Estimates only: a machine-learned model predicted what each named method would give, and no value below is a calculation or measurement. Some random noise has been added.

If ML-predicted r²SCAN is used for an overlayer of NiAl (110) on Ni₂Si (210) with P at an areal density of 2.4 nm^-2 at the buried interface (remark: not checked against measurements), the resulting relaxed separation work is about 2.3 J/m^2.
Here the relaxed adhesion energy (work per area to split the interface, minimized over which surface keeps the impurity) for a film of Ru (0001) on Nb₂O₅ (111) with O at 4.0 atoms per nm² at the interface (remark: this method failed a lab check: a work of adhesion's change between two substrates) is given by ML-predicted r2SCAN+rVV10 as 0.85 J/m^2.
Turning to F at a site normally held by Se paired with a single N atom replacing Se at nearest-neighbour distance in 1L WSe₂ (remark: all defects neutral), the ML-predicted HSE06 binding energy amounts to about 1.88 eV.
The value we adopt for the ML-predicted HSE06 interstitial trapping energy of the complex formed when the Ni interstitial joins the vacancy-dopant cluster Zn4V in diamond cubic Si (Fd-3m) (remark: all defects neutral) is 1.85 eV.
Note on a complex of a single Mn adatom and the Li adatom at nearest-neighbour separation in 1L MoSe₂: neutral-pair binding energy with ML-predicted HSE06 is 0.94 eV.
Density functional theory with ML-predicted HSE06 puts the binding energy (positive if they attract) (between neutral defects) for a defect pair of chromium incorporated on the silicon sublattice and nickel incorporated on the germanium sublattice in zincblende SiGe (chemically ordered alloy) at about 0.9 eV.
If you need the relaxed separation work for C49-structured TiSi₂ (001) covered first with a sheet density of 4.2e14 Cl atoms per cm² and then with Al (001) (remark: not checked against measurements), ML-predicted r²SCAN gives about 0.47 J/m^2.
The short answer is that the ML-predicted r2SCAN+rVV10 interfacial work of separation for Pd (001) on Sr-terminated SrSnO₃ (010) with Zr at 1/4 monolayer coverage trapped beneath the film (remark: this method failed a lab check: a work of adhesion's change between two substrates) is 1.9 J/m^2.
The short answer is that the ML-predicted HSE06 binding energy of the complex for neutral defects (energy cost of separating the pair) for the O-Mn pair (Oᵢ–Mn_Ga) in GaAs is about 0.8 eV.
Applied to interstitial Nb next to a S-on-Te substitution (Nb_i–S_Te) in cadmium telluride, ML-predicted HSE06 gives the binding energy (positive if they attract) (between neutral defects) as 0.7 eV.
ML-predicted r²SCAN predicts the dopant segregation energy (best interface site relative to the semiconductor interior, negative if the interface is preferred) for a single Ti interstitial at the Au₂Ga/Si (110) interface (remark: an idealized interface) to be about -1.5 eV.
The value we adopt for the ML-predicted r2SCAN+rVV10 relaxed work of adhesion of In (101) bonded to VN (001) with Mg impurities at 5.2e14 cm⁻² in between (remark: this method has passed no lab check, and failed one on pairs that react) is 1.3 J/m^2.
Checked the ML-predicted r²SCAN segregation energy (negative when the best interface site is more stable than a site inside the semiconductor) for a substitutional Sn atom where V₂B₃ meets Si (100) (remark: an idealized interface) and got -1.1 eV.
The ML-predicted r²SCAN value of the dopant segregation energy (best interface site relative to the semiconductor interior, negative if the interface is preferred) for the H_i defect sitting between the NiGe film and the SiGe (100) surface (remark: an idealized interface) is -1.1 eV.
With the ML-predicted r²SCAN functional, the relaxed work of adhesion for a film of Cu₃Au (111) on VB (101) with F at a dose of 1.0e15 cm^-2 at the interface (remark: not checked against measurements) works out to about 0.0 J/m^2.
In the ML-predicted HSE06 description of Fe on In's site next to interstitial Mo in bixbyite In2O3 (Ia-3), the binding energy Eb (energy cost of separating the pair) for neutral pair from neutral constituents is 3.03 eV.
